AgCu5As3O13 (space group P-1) by ML-r2SCAN+U => shear modulus 38.7 GPa
ZrCo$_{4}$Hf$_{8}$ (space group I4/mmm) by ML-r²SCAN => shear modulus 50 GPa